potassium cadmium iridium chloride KCdIrCl$_{6}$ (space group P312) by ML-r2SCAN+rVV10 → energy of formation -1.3 eV/atom
B$_{2}$CCl$_{9}$ (space group Pc) by ML-r2SCAN+rVV10 → energy of formation -0.8 eV/atom